ML estimates for known or invented materials (not simulated directly).

- LaAlGe$_{3}$ (R-3m): ML-r2SCAN estimated band gap E$_{g}$ 0.0 eV
- Ba$_{8}$P$_{5}$At (I-4): ML-r2SCAN estimated band gap E$_{g}$ 1.5 eV
- In$_{2}$MgPt$_{3}$Ga$_{4}$ (P-4m2): ML-r2SCAN estimated band gap E$_{g}$ 0.0 eV
- Li$_{2}$CsSbSe$_{4}$ (Imma): ML-r2SCAN estimated band gap E$_{g}$ 1.0 eV
- V$_{3}$InGaAg$_{6}$F$_{21}$ (P2$_{1}$): ML-r²SCAN+U+rVV10 estimated band gap E$_{g}$ 1.3 eV
- Y8Si3GeRu4 (Pm): ML-r²SCAN+rVV10 estimated band gap E$_{g}$ 0.0 eV
- Cu$_{2}$ZrTeSe$_{2}$ (C2/m): ML-TASK estimated band gap E$_{g}$ 0.6 eV
- YRh$_{2}$P$_{2}$ (P4/nmm): ML-r2SCAN estimated band gap E$_{g}$ 0.0 eV
- Ba3Sr16Ca6Co3Au2 (Imma): ML-r2SCAN estimated band gap E$_{g}$ 0.0 eV
- Tl$_{2}$ZrTa$_{2}$SO$_{11}$ (C2/c): ML-r2SCAN estimated band gap E$_{g}$ 3.3 eV
- Ti$_{2}$SnTe$_{2}$ (R-3m): ML-r2SCAN estimated band gap E$_{g}$ 0.0 eV
- Cu$_{4}$Po$_{3}$Br (Pmn2$_{1}$): ML-r2SCAN estimated band gap E$_{g}$ 0.0 eV